Learned estimates of DFT results for materials that may not exist:

an ML model of a dielectric-dependent hybrid + spin-orbit coupling predicts that β-Al0.75In0.5Ga0.75O3/β-Al0.25Ga1.75O3 on β-Al0.5Ga1.5O3(001) (remark: this method failed a lab check) has a band offset CBM(second layer) − CBM(first layer) of 0.20 eV.